Machine-learning estimates, not calculations

crystal & functional & remark & work of separation [J/m2] \\
\hline
TiSe (10$\bar{1}$0) grown on CaH$_2$ (100) & estimated r²SCAN+rVV10 & this method failed a lab check: work of separation & 1.78 \\
Pm-3m NbO(100) on Pm-3m BaNbO3(110) & estimated r²SCAN+rVV10 & - & 2.13 \\
PdTe (10$\bar{1}$1) grown on Cu (111) & estimated r²SCAN+rVV10 & - & 1.86 \\
Aem2 Ta3S2(010) on Fm-3m NaCl(100) & estimated r²SCAN+rVV10 & this method failed a lab check: work of separation & 0.21 \\